Sr-doped Ru at 550 K was studied in ML-r²SCAN, where its Gibbs free energy of grain boundary segregation equals -1.7 eV.
P-doped Mo at 800 K was studied in ML-r²SCAN, where its Gibbs free energy of grain boundary segregation equals -1.8 eV.
Within ML-r²SCAN, Cr-doped Ir at 400 K is found to have a Gibbs free energy of grain boundary segregation of -0.1 eV.
Within ML-r²SCAN, In-doped Mo at 700 K is found to have a Gibbs free energy of grain boundary segregation of -0.9 eV.
Fe-doped W at 700 K was studied in ML-r²SCAN, where its Gibbs free energy of grain boundary segregation equals -0.9 eV.
Within ML-r²SCAN, H-doped Ru at 600 K is found to have a Gibbs free energy of grain boundary segregation of -0.5 eV.
O-doped Ni at 850 K was studied in ML-r²SCAN, where its Gibbs free energy of grain boundary segregation equals -1.3 eV.
Ni-doped Ru at 500 K was studied in ML-r²SCAN, where its Gibbs free energy of grain boundary segregation equals -0.4 eV.
Cr-doped Cu at 900 K was studied in ML-r²SCAN, where its Gibbs free energy of grain boundary segregation equals -0.3 eV.
Within ML-r²SCAN, Re-doped Cu at 850 K is found to have a Gibbs free energy of grain boundary segregation of -0.3 eV.
Ni in Rh at 600 K was studied in ML-r²SCAN, where its Gibbs free energy of grain boundary segregation equals -0.2 eV.
In-doped Ag at 700 K was studied in ML-r²SCAN, where its Gibbs free energy of grain boundary segregation equals -0.1 eV.
B-doped Al at 400 K was studied in ML-r²SCAN, where its Gibbs free energy of grain boundary segregation equals -0.9 eV.
Al-doped Pt at 400 K was studied in ML-r²SCAN, where its Gibbs free energy of grain boundary segregation equals 0.0 eV.
Within ML-r²SCAN, Mn-doped Cu at 850 K is found to have a Gibbs free energy of grain boundary segregation of -0.2 eV.
Pb in Au at 550 K was studied in ML-r²SCAN, where its Gibbs free energy of grain boundary segregation equals -0.5 eV.
F-doped Ni at 500 K was studied in ML-r²SCAN, where its Gibbs free energy of grain boundary segregation equals -1.5 eV.
Within ML-r²SCAN, Tc-doped Ni at 600 K is found to have a Gibbs free energy of grain boundary segregation of -0.2 eV.
Ir in Ti at 500 K was studied in ML-r²SCAN, where its Gibbs free energy of grain boundary segregation equals -0.5 eV.
F-doped Al at 500 K was studied in ML-r²SCAN, where its Gibbs free energy of grain boundary segregation equals -0.8 eV.
Within ML-r²SCAN, In-doped Mo at 450 K is found to have a Gibbs free energy of grain boundary segregation of -1.0 eV.
Bi in W at 550 K was studied in ML-r²SCAN, where its Gibbs free energy of grain boundary segregation equals -2.3 eV.
F-doped Co at 450 K was studied in ML-r²SCAN, where its Gibbs free energy of grain boundary segregation equals -1.3 eV.
Within ML-r²SCAN, Ga-doped Cu at 700 K is found to have a Gibbs free energy of grain boundary segregation of -0.2 eV.
Within ML-r²SCAN, Zr-doped Ni at 850 K is found to have a Gibbs free energy of grain boundary segregation of -1.1 eV.
Within ML-r²SCAN, Mn-doped Ta at 700 K is found to have a Gibbs free energy of grain boundary segregation of -0.7 eV.
Within ML-r²SCAN, B-doped Ti at 550 K is found to have a Gibbs free energy of grain boundary segregation of -0.4 eV.
Within ML-r²SCAN, Li-doped Al at 800 K is found to have a Gibbs free energy of grain boundary segregation of -0.2 eV.
Within ML-r²SCAN, Sb-doped Ni at 900 K is found to have a Gibbs free energy of grain boundary segregation of -0.7 eV.
H-doped Ag at 700 K was studied in ML-r²SCAN, where its Gibbs free energy of grain boundary segregation equals 0.0 eV.
Within ML-r²SCAN, S in Rh at 400 K is found to have a Gibbs free energy of grain boundary segregation of -1.6 eV.
Te-doped Cu at 850 K was studied in ML-r²SCAN, where its Gibbs free energy of grain boundary segregation equals -0.9 eV.